Estimated by a model fitted to DFT

Formula; Method; Remark; Interfacial work of separation [J/m²]
cubic YB6(110)/ilmenite-type CaSnO3(10-14); ML-estimated r²SCAN+rVV10; this method failed a lab check: work of separation; 2.64
I4/m Nb4N5(001) on Pm-3m AuZn(100); ML-estimated r²SCAN+rVV10; -; 1.89
cubic La(110)/cubic LuNiSb(110); ML-estimated r²SCAN+rVV10; this method failed a lab check: work of separation; 2.13
P63/mmc Ta2GaC(0001) on Pnma CoB(110); ML-estimated r²SCAN+rVV10; -; 5.36
cubic HoTl(110)/CsCl-type HoHg(111); ML-estimated r²SCAN+rVV10; -; 2.01
tetragonal Mn2Au(001)/β-Mn-type Mo3Al2C(110); ML-estimated r²SCAN+rVV10; -; 3.88
tetragonal TiAl3(112)/cubic Rb3AuO(110); ML-estimated r²SCAN+rVV10; this method failed a lab check: work of separation; 0.37
cubic Sr3SnO(110)/monoclinic Cu2SiS3(010); ML-estimated r²SCAN+rVV10; this method failed a lab check: work of separation; 1.49
Pm-3m LaCd(111) on Fm-3m PaAs(100); ML-estimated r²SCAN+rVV10; -; 1.54
Cmc21 Si2N2O(110) on Pna21 BeSiN2(010); ML-estimated r²SCAN+rVV10; -; 4.45
bcc Mo(111)/tetragonal Hf5Te4(110); ML-estimated r²SCAN+rVV10; -; 2.18
orthorhombic PtSi(100)/fcc Ni(110); ML-estimated r²SCAN+rVV10; -; 4.21
Pnma CsPbBr3(010) on Pnnm OsP2(101); ML-estimated r²SCAN+rVV10; -; 0.65
P63/mmc Ho(0001) on Fddd RuGa2(001); ML-estimated r²SCAN+rVV10; this method failed a lab check: work of separation; 3.33
P63/mmc Co(0001) on Fd-3m YRh2(111); ML-estimated r²SCAN+rVV10; -; 3.2
Fddd TiGe2(111) on P21/c Ba2Bi2O5(100); ML-estimated r²SCAN+rVV10; this method failed a lab check: work of separation; 1.11
P-6m2 MoC(10-10) on Fm-3m CdF2(110); ML-estimated r²SCAN+rVV10; this method failed a lab check: work of separation; 1.06
P63/mmc Hf2S(0001) on R-3m RbDyO2(10-14); ML-estimated r²SCAN+rVV10; this method failed a lab check: work of separation; 1.68
TiSi2(001) [Fddd]/fcc Ni(100); ML-estimated r²SCAN+rVV10; -; 5.05
Cu(111)/KBr(110); ML-estimated r²SCAN+rVV10; this method failed a lab check: a work of adhesion's change between two substrates; 0.44
Ce(111)/CaWO4(112); ML-estimated r²SCAN+rVV10; this method failed a lab check: a work of adhesion's change between two substrates; 1.4
fcc Al(110)/orthorhombic InS(010); ML-estimated r²SCAN+rVV10; this method failed a lab check: work of separation; 1.22
tetragonal PdHg(101)/cubic Mo3Ge(100); ML-estimated r²SCAN+rVV10; -; 2.78
cubic ScB12(111)/trigonal CaMg2N2(0001); ML-estimated r²SCAN+rVV10; this method failed a lab check: work of separation; 2.29